Output of a DFT surrogate for materials that may not exist.

[ML-r2SCAN+U and HSE06] Sr3Mn2V8O20 (strontium manganese vanadium oxide) (Amm2): electronic permittivity = 4.99
[ML-DFT (r2SCAN)] Ag3SbTe3 (R-3): electronic permittivity by r2SCAN = 21.8
[ML-DFT (r2SCAN)] TiGeRuO6 (Cm): electronic permittivity = 7.77
[ML-hybrid DFT (HSE06)] BaBeCu2Mo2O8 (P212121): electronic permittivity = 5.28